# ML estimates for real and hypothetical materials

| formula | functional | remark | predicted Tauc gap [eV] |
|---|---|---|---|
| amorphous Si64Hf36 oxide | ML-r²SCAN with HSE06's shift | a learned potential made the glass; this method failed a lab check | 6.18 |
| melt-quenched amorphous Sb23Se45S32 | ML-r²SCAN with HSE06's shift | a learned potential made the glass; this method failed a lab check | 1.39 |
| melt-quenched amorphous Al0.88Si0.08Ba0.04O0.857N0.442 | ML-r²SCAN with HSE06's shift | a learned potential made the glass; this method failed a lab check | 4.63 |
| melt-quenched amorphous 49.4TiO2·13.9Nb2O5·12.7La2O3·24.1GeO2 | ML-r²SCAN with HSE06's shift | a learned potential made the glass; this method failed a lab check | 4.31 |
| amorphous Ge52Si16Te32 | ML-r²SCAN with HSE06's shift | a learned potential made the glass; this method failed a lab check | 0.52 |
| amorphous Ni42La32Ti26 oxide | ML-r²SCAN with HSE06's shift | a learned potential made the glass; this method failed a lab check | 4.27 |
| melt-quenched amorphous 68.9SiO2·20ZrO2·6.7La2O3·4.4Bi2O3 | ML-r²SCAN with HSE06's shift | a learned potential made the glass; this method failed a lab check | 5.37 |
| melt-quenched amorphous 53HfO2·29ZrO2·18MgO | ML-r²SCAN with HSE06's shift | a learned potential made the glass; this method failed a lab check | 5.35 |